Approximate values: calculated results with some random noise added.

We consider diffusion of the Cl_O-V_O complex in hexagonal lanthana (P-3m1, +1 charge state) (remark: If the spin changes on the way, to 2 unpaired electrons, the barrier in r2SCAN could be as low as 2.40 eV; If the spin changes on the way, to 2 unpaired electrons, the barrier in HSE06 could be as low as 2.57 eV), for which the approximate r²SCAN top of the highest hop in which the guest moves is about 2.50 eV.
Method: approximate r²SCAN; property: top of the highest hop in which the guest moves; structure: diffusion of the Nb_Co-V_Co complex in fluorite-type cobalt disilicide (Fm-3m); value: about 2.42 eV.
Checked the approximate HSE06 top of the highest hop in which the guest moves for diffusion of the Mg_Al-V_Al complex in θ-aluminum oxide (C2/m, -4 charge state) and got about 2.37 eV.
When Co migration by the vacancy mechanism in NiSi2 (Fm-3m, fluorite-type, on Ni's site, paired with a vacancy of Ni) (remark: The final single points moved r2SCAN's barrier by +0.30 eV, so it depends on the k-points, or on which electronic state a run finds; In r2SCAN the search met a form with two or more host atoms on other elements' sites, 2.0 eV under the path's top; The r2SCAN search in 96 sites also met a path whose top is at only about 3.0 eV) is treated with approximate r²SCAN, the top of the highest hop in which the guest moves is 4.1 eV.
In the case of vacancy-mediated vanadium diffusion on the Au sublattice in fcc gold (Fm-3m), the top of the highest hop in which the guest moves from approximate r²SCAN is about 1.0 eV.
With the approximate r²SCAN functional, the top of the highest hop in which the guest moves for Cl migration by the vacancy mechanism in Ga2O3 (C2/m, β-phase, on O's site, paired with a vacancy of O, charge +3) (remark: The guest and the vacancy have formal charges of one sign, so they may repel, and be kept together only by the definition) works out to 1.39 eV.
As for diffusion of the Ga_Al-V_Al complex in zinc blende aluminum arsenide (F-43m, -3 charge state), the top of the highest hop in which the guest moves with approximate HSE06 comes out at 2.1 eV.
For reference, the approximate r²SCAN top of the highest hop in which the guest moves for diffusion of the Ni_Ta-V_Ta complex in bcc tantalum metal (Im-3m) is about 1.37 eV.
For the top of the highest hop in which the guest moves of diffusion of the Sn_Ti-V_Ti complex in rock salt titanium mononitride (Fm-3m), approximate r²SCAN yields 2.64 eV.
The approximate r²SCAN data give the top of the highest hop in which the guest moves for Te migration by the vacancy mechanism in Ge (Fd-3m, diamond-cubic, on Ge's site, paired with a vacancy of Ge, charge -2) as about 0.17 eV.
The entry for diffusion of the B_Si-V_Si complex in diamond-cubic silicon (Fd-3m, -1 charge state, unpaired electrons: 2) records the approximate HSE06 top of the highest hop in which the guest moves as about 2.21 eV.
Result for P migration by the vacancy mechanism in BN (P63/mmc, hexagonal, on N's site, paired with a vacancy of N, charge +1), approximate r²SCAN level, top of the highest hop in which the guest moves: 4.6 eV.
[approximate r²SCAN] The top of the highest hop in which the guest moves for diffusion of the Co_Rh-V_Rh complex in fcc rhodium metal (Fm-3m) is about 1.35 eV.
Next is diffusion of the N_C-V_C complex in 3C-silicon carbide (F-43m, +1 charge state), where approximate HSE06 puts the top of the highest hop in which the guest moves at about 3.85 eV.
